A fitted model's guesses for real and hypothetical materials (not first-principles results)

ML-DFT-r2SCAN run on Li8Ga2As2S3 in P-3m1, neutral S vacancy, S-rich finished: energy of formation = 5.20 eV
ML-DFT-HSE06 run on MgYLaO4(11-20) slab in #164, from the bulk band edges finished: valence band maximum below the vacuum level = 5.81 eV
ML-DFT-r2SCAN run on Sc2SrO4(100) slab in #62 finished: valence band maximum below the vacuum level = 3.76 eV
ML-HSE06 + spin-orbit coupling run on In0.875Al0.125P/Al0.125Ga0.875As0.625Sb0.375 on InP(110) (remark: this method failed a lab check) finished: electron barrier from the first layer into the second layer = 0.01 eV